Estimated by a model fitted to DFT

Within ML-predicted DFT-HSE06, the magnesium-iron pair (Mg<sub>Hf</sub>–Fe<sub>i</sub>) in monoclinic HfO<sub>2</sub> is found to have a complex binding energy for Mg<sub>Hf</sub>[2−] + Fe<sub>i</sub>[2+] → (Mg<sub>Hf</sub>-Fe<sub>i</sub>)[0] (positive if bound) of 1.94 eV.